Machine-learning estimates, not calculations

Within estimated HSE06, Sc on Hf's site next to W on Hf's site in HfZrO4 (Pc) (an ordered alloy) (remark: shallow levels aren't counted) is found to have a E_C − ε(+1/0) of 2.33 eV.
Within ML-estimated HSE06, the O vacancy next to interstitial Cr in monoclinic HfO2 (remark: shallow levels aren't counted) is found to have a transition level below conduction band (+6/+5) of 5.05 eV.
Al on O's site next to a vacancy of O in α-Al2O3 was studied in ML-HSE06 (remark: shallow levels aren't counted), where its distance of the +1/0 level below the conduction band equals 3.48 eV.
Substitutional S on the O sublattice paired with a H atom at an interstitial site in bixbyite Y2O3 was studied in ML-predicted HSE06 (remark: shallow levels aren't counted), where its CBM-referenced depth of ε(+5/+3) equals 5.05 eV.
Within ML-estimated HSE06, a complex of a Be_Zr substitution and Y replacing a Zr atom in monoclinic ZrO2 (remark: shallow levels aren't counted) is found to have a transition level below conduction band (0/-1) of 4.19 eV.